# Surrogate-model predictions for possibly hypothetical materials

Calculations on Li₂WO₄ (P4₁22) (temp. 300 K) with ML-r²SCAN yield an isotopically pure lattice thermal conductivity of 3.00 W m⁻¹ K⁻¹.
Calculations on CdAl2S4 (I-4) with ML-r²SCAN yield an average lattice thermal conductivity κL at 300 K without isotope scattering (Boltzmann transport equation, r2SCAN) of 7.2 W m⁻¹ K⁻¹.
With ML-r²SCAN, we obtain for K₄Na₄Be₃H₁₄ (P321) (temp. 300 K) an isotopically pure lattice thermal conductivity of 1.82 W m⁻¹ K⁻¹.
Calculations on Cu₂MgSiS₄ (Pmn2₁) with ML-r²SCAN yield an average lattice thermal conductivity κL at 300 K without isotope scattering (Boltzmann transport equation, r2SCAN) of 5.1 W m⁻¹ K⁻¹.
With ML-r²SCAN, we obtain for ZnSiO₃ (P2₁/c) an average lattice thermal conductivity κL at 300 K without isotope scattering (Boltzmann transport equation, r2SCAN) of 3.16 W m⁻¹ K⁻¹.
With ML-r²SCAN+rVV10, we obtain for RbInAs₄ (C2) (temperature: 300) an average lattice thermal conductivity κL at 300 K without isotope scattering (Boltzmann transport equation, r2SCAN) of 1.42 W m⁻¹ K⁻¹.
Calculations on Zn₄Ag₄Ge₄Te₉S₃ (P3) (temp. 300 K) with ML-r²SCAN yield an isotopically pure lattice thermal conductivity of 0.83 W m⁻¹ K⁻¹.
With ML-r²SCAN, we obtain for HgAlTe₂ (P3m1) (temp. 300 K) an isotopically pure lattice thermal conductivity of 1.68 W m⁻¹ K⁻¹.
With ML-r²SCAN+rVV10, we obtain for NaCrTe₂ (P6₃mc) (temperature: 300) an average lattice thermal conductivity κL at 300 K without isotope scattering (Boltzmann transport equation, r2SCAN) of 3.21 W m⁻¹ K⁻¹.
With ML-r²SCAN, we obtain for K₂Sc₂TeS₆ (C2/m) an average lattice thermal conductivity κL at 300 K without isotope scattering (Boltzmann transport equation, r2SCAN) of 2.06 W m⁻¹ K⁻¹.
With ML-r²SCAN, we obtain for Na₆Ti₂O₇ (P-1) an average lattice thermal conductivity κL at 300 K without isotope scattering (Boltzmann transport equation, r2SCAN) of 2.70 W m⁻¹ K⁻¹.
Calculations on In₂CrPuO₈ (Cmmm) (temp. 300 K) with ML-r²SCAN yield an isotopically pure lattice thermal conductivity of 8.7 W m⁻¹ K⁻¹.
Calculations on K2Rb6SiSnS8 (P-1) (temperature: 300) with ML-r²SCAN yield an average lattice thermal conductivity κL at 300 K without isotope scattering (Boltzmann transport equation, r2SCAN) of 0.37 W m⁻¹ K⁻¹.
With ML-r²SCAN, we obtain for CaTiPd₂Bi₂ (I-42d) (temperature: 300) an average lattice thermal conductivity κL at 300 K without isotope scattering (Boltzmann transport equation, r2SCAN) of 3.5 W m⁻¹ K⁻¹.
With ML-r²SCAN, we obtain for PtIn₆Ge₂O₉ (Fm-3m) (temp. 300 K) an isotopically pure lattice thermal conductivity of 3.21 W m⁻¹ K⁻¹.
With ML-r²SCAN, we obtain for NaTmW2O8 (P2/c) an average lattice thermal conductivity κL at 300 K without isotope scattering (Boltzmann transport equation, r2SCAN) of 2.26 W m⁻¹ K⁻¹.